formula	space group	system	functional	heat capacity weighted anharmonic linewidth percent of frequency
Ba₃SrMg₂Si₄O₁₄	Cm	absolute temperature 300 K	ML-r²SCAN	2.0